1. Fr₂CsSb in Fm-3m, no. 225, C dopant on a Sb site: ML-HSE06 hybrid DFT (remark: further charges may be stable) transition level above valence band (+1/0) 0.68 eV
2. SrCaLaBiO₆ in P-4n2, no. 118, Sr self-interstitial: ML-r²SCAN with HSE06 band edges (remark: further charges may be stable) transition level above valence band (+1/0) 3.08 eV
3. CaCdTi₂O₆ in P2₁/m, no. 11, Cl dopant on an O site: ML-r²SCAN with HSE06 band edges (remark: further charges may be stable) transition level above valence band (+1/0) 3.65 eV
4. Gd2O3 in Pbcn, F on O's site: ML-DD-RSH-CAM (remark: further charges may be stable) transition level above valence band (+1/0) 6.09 eV
5. Cs₄MgBi₂ in Pbca, no. 61, Mg self-interstitial: ML-r²SCAN with HSE06 band edges (remark: further charges may be stable) transition level above valence band (+1/0) 0.87 eV
6. alpha-BaSn(PO₄)₂, Sb dopant on a Sn site: ML-HSE06 hybrid DFT (remark: further charges may be stable) transition level above valence band (+1/0) 3.72 eV
7. ScSb in F-43m, S on Sb's site: ML-r²SCAN with HSE06 band edges (remark: further charges may be stable) transition level above valence band (+1/0) 1.58 eV
8. Cs2TcICl5 in I-42m, I vacancy: ML-HSE06 hybrid DFT (remark: further charges may be stable) transition level above valence band (+1/0) 1.41 eV
9. Ca₅ZnO₆ in C2/m, no. 12, Al dopant on a Zn site: ML-DD-RSH-CAM (remark: further charges may be stable) transition level above valence band (+1/0) 5.74 eV
10. InAlN₂ in Pmc2₁, no. 26, Sn dopant on an In site: ML-r²SCAN with HSE06 band edges (remark: further charges may be stable) transition level above valence band (+1/0) 2.48 eV
11. BaAl₂Ge₂O₈ in P2₁/c, no. 14, O vacancy: ML-r²SCAN with HSE06 band edges (remark: further charges may be stable) transition level above valence band (+1/0) 2.22 eV
12. ZnSnAs₂ in I-42d, no. 122, Fe dopant on a Zn site: ML-HSE06 hybrid DFT (remark: further charges may be stable) transition level above valence band (+1/0) 0.14 eV
13. BaMoO4 in I41/a, interstitial Mo: ML-HSE06 hybrid DFT (remark: further charges may be stable) transition level above valence band (+1/0) 4.23 eV
14. Ba₈SbAs₇ in F-43m, no. 216, Sm dopant on a Ba site: ML-r²SCAN with HSE06 band edges (remark: further charges may be stable; 4f levels left out) transition level above valence band (+1/0) 1.10 eV
15. LaSnP3 in P21/c, P vacancy: ML-DD-RSH-CAM (remark: further charges may be stable) transition level above valence band (+1/0) 0.75 eV
16. Ba4Pb3O10 in I4/mmm, Pm on Pb's site: ML-DD-RSH-CAM (remark: further charges may be stable; 4f levels left out) transition level above valence band (+1/0) 0.95 eV
17. HfS₂ in R-3m, no. 166, F dopant on a S site: ML-HSE06 hybrid DFT (remark: further charges may be stable) transition level above valence band (+1/0) 1.79 eV
18. post-aragonite BaCO₃, Cl dopant on an O site: ML-HSE06 hybrid DFT (remark: further charges may be stable) transition level above valence band (+1/0) 3.61 eV
19. Be4AlC2N in P63mc, N vacancy: ML-HSE06 hybrid DFT (remark: further charges may be stable) transition level above valence band (+1/0) 2.15 eV
20. Rb₂S in Fm-3m, no. 225, Ba dopant on a Rb site: ML-HSE06 hybrid DFT (remark: further charges may be stable) transition level above valence band (+1/0) 2.97 eV
21. Cd₇ZnTe₈ in F-43m, no. 216, In dopant on a Cd site: ML-r²SCAN+rVV10 with HSE06 band edges (remark: further charges may be stable) transition level above valence band (+1/0) 1.60 eV
22. GaAlO₃ in R32, no. 155, F dopant on an O site: ML-HSE06 hybrid DFT (remark: further charges may be stable) transition level above valence band (+1/0) 5.88 eV
23. CdZnTe₂ in I-42d, no. 122, Ag dopant on a Zn site: ML-DD-RSH-CAM (remark: further charges may be stable) transition level above valence band (+1/0) 0.01 eV
24. CaCuSF in P4/nmm, Y on Ca's site: ML-DD-RSH-CAM (remark: further charges may be stable) transition level above valence band (+1/0) 3.36 eV
25. Ba₂SiO₄ in Pnma, no. 62, N dopant on an O site: ML-HSE06 hybrid DFT (remark: further charges may be stable) transition level above valence band (+1/0) 1.78 eV
26. YScO₃ in P6₃cm, no. 185, Zr dopant on a Sc site: ML-r²SCAN with HSE06 band edges (remark: further charges may be stable) transition level above valence band (+1/0) 4.12 eV
27. AlN in F-43m, no. 216, Al antisite on the N site: ML-HSE06 hybrid DFT (remark: further charges may be stable) transition level above valence band (+1/0) 3.64 eV
28. AgCdInSe₃ in Cm, no. 8, Y dopant on a Cd site: ML-DD-RSH-CAM (remark: further charges may be stable) transition level above valence band (+1/0) 1.05 eV
29. Sc2(ZrN2)3 in R-3c, C on N's site: ML-r²SCAN with HSE06 band edges (remark: further charges may be stable) transition level above valence band (+1/0) 0.50 eV
30. CuNiSbS₃ in P2₁2₁2₁, no. 19, O dopant on a Sb site: ML-r²SCAN with HSE06 band edges (remark: further charges may be stable) transition level above valence band (+1/0) 0.39 eV
31. CaGeN2 in Pna21, Ge vacancy: ML-r²SCAN with HSE06 band edges (remark: further charges may be stable) transition level above valence band (+1/0) 1.92 eV
32. K₂Ag₄Se₃ in C2/m, no. 12, Se antisite on the K site: ML-HSE06 hybrid DFT (remark: further charges may be stable) transition level above valence band (+1/0) 0.21 eV